Estimates, from a fitted model

For each compound: ML-estimated Vickers hardness H_V [GPa]; ML-estimated volume per atom [Å³]; ML-estimated thermal conductivity κ [W/(m K)]
Ti2IrS: 6.6 15.17 8.4
CaRh3: 2.67 16.54 29.3
NdRhB4: 18.0 10.88 20.2
CrSnO4: 14.0 10.76 8.9
SrLaCuO3: 4.83 16.78 2.13
Sr2Nb3Ge42: 5.5 20.4 8.2
KNi: 0.93 33.1 22.8
Nb0.84Mo0.16: 1.91 17.59 47.5
V2Cu2O: 6.4 11.63 6.2
YbNi3: 3.57 13.77 17.5
InClO: 2.08 19.05 6.3
B1.1Rh0.96Ir0.04: 15.6 9.91 28.4
Yb1.674Ho0.186Ni21B6: 9.5 10.42 17.3
LaHS2: 2.47 20.7 2.11
Ti0.1Ta0.9C: 30.2 10.94 36.2
Pd1.43Pt1.57: 0.71 14.86 69